| formula | symmetry | method | remark | result |
|---|---|---|---|---|
| BaSrIr2In4 | Amm2 | ML-r²SCAN | - | rms Fermi velocity 5.4 ×10⁵ m/s |
| MgNi2Ge2 | I4/mmm | ML-r²SCAN | - | mean sound speed 2.1 km/s |
| GaAs/Hg$_{x}$Zn$_{1-x}$S (x = 0.3125) heterojunction on a (110) Ge substrate | - | ML-HSE06 with spin–orbit coupling | - | predicted second layer's gap 1.9 eV |
| Ir5 Te2 Zn12 | R-3m, no. 166 | ML-r²SCAN+rVV10 | - | Young's modulus 95 GPa |
| BaNa9GeB15O30 | C2/m | ML-r²SCAN | - | distance to the next valence band 0.01 eV |
| Cr1 Mg1 Nd2 O6 | P-1, no. 2 | ML-r²SCAN+U shifted to the HSE06 gap | - | efficiency of an ideal solar cell 0.5 μm thick by direct absorption 7 % |
| TiN glass (atomic ratio Ti:N = 92:8, 2.263 g/cm3) | - | ML-r²SCAN+rVV10 | a learned potential made the glass | mean bond length 2.56 Å |
| Mg1 Pb4 Y1 | R3m, no. 160 | ML-r²SCAN | - | absorption of a small sphere in water (700 to 1350 nm) 3.1 μm²/μm³ |
| Ag1 In1 O2 | R-3m, no. 166 | ML-r²SCAN | - | Debye temperature of the mean phonon frequency 554 K |
| Sb1 Sr2 Zn7 | P-4m2, no. 115 | ML-r²SCAN | - | interband ε2 (3 eV) 12 |
| Br2 Cl1 Hg2 I2 Pb1 | C2, no. 5 | ML-r²SCAN+rVV10 | - | vibrational free energy (600 K) -293 meV/atom |
| C$_{14}$H$_{14}$N$_{8}$NiO$_{2}$ | P2$_{1}$/c, no. 14 | ML-r²SCAN+rVV10 | - | transverse sound speed 2.2 km/s |
| Ni5 Pd2 Sc1 | Immm, no. 71 | ML-r²SCAN | - | net magnetic moment 0.37 μB/atom |
| Nb1 Ta2 Te8 V2 W1 | P3m1, no. 156 | ML-r²SCAN | - | transverse sound speed 2.1 km/s |
| Cs2 Hg3 P4 Sn1 | C222, no. 21 | ML-HSE06 | - | predicted least direct gap 0.9 eV |
| Ca2 K3 O6 Rh1 | C2/m, no. 12 | ML-r²SCAN | - | gap slope with pressure -8 meV/GPa |